Estimated by a model fitted to DFT

CsCl-type SmRh(111) grown on cubic LaPt2(111) | ML-r²SCAN+rVV10 | work of separation: 3 J/m²
cubic ZrRu(100) grown on cubic K2PtCl6(110) | ML-r²SCAN+rVV10 (remark: this method failed a lab check: work of separation) | work of separation: 2.49 J/m²